| crystal | symmetry | case | theory | remark | result |
|---|---|---|---|---|---|
| As3Y | Pm-3n | - | ML-PBEsol with spin–orbit coupling | - | ρ(300 K) 44.3 μΩ·cm |
| C11H13PbO3 | P2_1 | - | ML-HSE06 hybrid DFT | - | estimated Eg 4.13 eV |
| a-(Al2O3)0.73(Sc2O3)0.072(SiO2)0.108(SrO)0.09 | - | - | ML-r2SCAN meta-GGA | a learned potential made the glass | estimated bandgap energy with band tails included 4.22 eV |
| ZnGa3ON3 | P1 | C on N's site | ML-r2SCAN with HSE06 band edges | further charges may be stable | acceptor ionization energy (−/0) 0.91 eV |
| WP2(010)/ScAlO3(110) stack | - | - | ML-r2SCAN+rVV10 with HSE06 band edges | this method failed a lab check | electron Schottky barrier 2.70 eV |
| a-(SiO2)0.526(Ta2O5)0.17(SrO)0.304 | - | - | ML-HSE06 hybrid DFT | a learned potential made the glass | estimated bandgap energy with band tails included 5.13 eV |
| Zr(0001) on Sr-ended SrZrO3(010) (orthorhombic perovskite structure) | - | - | ML-r2SCAN+rVV10 with HSE06 band edges | - | electron Schottky barrier 0.80 eV |
| hafnium oxide | P2_1/c | fluorine incorporated on the oxygen sublattice | ML-DD-RSH-CAM | further charges may be stable | (0/+) defect level above the top of the valence band 6.32 eV |